{"formula": "CoF₄K₂", "sg": "I4/mmm", "case": "at a temperature of 300 K", "xc": "ML-r2SCAN+U", "lattice thermal conductivity κl in the absence of isotopic disorder [W/(m K)]": 2.41}
{"formula": "Ti3WO6(PO4)2", "sg": "P1", "case": "at 300 K", "xc": "ML-DFT (r2SCAN)", "lattice thermal conductivity κl in the absence of isotopic disorder [W/(m K)]": 2.98}
{"formula": "LaNbO₇Si₂", "sg": "C2", "case": "at a temperature of 300 K", "xc": "ML-DFT (r2SCAN)", "lattice thermal conductivity κl in the absence of isotopic disorder [W/(m K)]": 4.9}
{"formula": "HgMnSeS", "sg": "R3m", "case": "at 300 K", "xc": "ML-DFT (r2SCAN)", "lattice thermal conductivity κl in the absence of isotopic disorder [W/(m K)]": 1.46}
{"formula": "Al₂O₉WZn₃", "sg": "P3̄m1", "case": "at a temperature of 300 K", "xc": "ML-DFT (r2SCAN)", "lattice thermal conductivity κl in the absence of isotopic disorder [W/(m K)]": 4.4}
{"formula": "S₂Sc₂Te", "sg": "R3̄m", "case": "temperature: 300", "xc": "ML-r2SCAN+rVV10", "r2SCAN-BTE orientationally averaged lattice thermal conductivity at 300 K in the isotopically pure limit [W/(m K)]": 6.2}
{"formula": "Ca₅Ge₂N₆", "sg": "C2/c", "case": "at a temperature of 300 K", "xc": "ML-DFT (r2SCAN)", "lattice thermal conductivity κl in the absence of isotopic disorder [W/(m K)]": 1.65}
{"formula": "NaCoFeF6", "sg": "P-31c", "case": "at 300 K", "xc": "ML-r2SCAN+U", "lattice thermal conductivity κl in the absence of isotopic disorder [W/(m K)]": 2.95}
{"formula": "CaHfP₄Sr₃", "sg": "P4̄3n", "case": "temperature: 300", "xc": "ML-r2SCAN+rVV10", "r2SCAN-BTE orientationally averaged lattice thermal conductivity at 300 K in the isotopically pure limit [W/(m K)]": 2.50}
{"formula": "Cu₂GeO₃", "sg": "Cmc2₁", "xc": "ML-DFT (r2SCAN)", "r2SCAN-BTE orientationally averaged lattice thermal conductivity at 300 K in the isotopically pure limit [W/(m K)]": 2.20}
{"formula": "AgMoS₄Ta", "sg": "Cmcm", "case": "at a temperature of 300 K", "xc": "ML-DFT (r2SCAN)", "lattice thermal conductivity κl in the absence of isotopic disorder [W/(m K)]": 5.1}
{"formula": "Hf₂O₆Sr", "sg": "P3̄1m", "case": "at a temperature of 300 K", "xc": "ML-DFT (r2SCAN)", "lattice thermal conductivity κl in the absence of isotopic disorder [W/(m K)]": 4.6}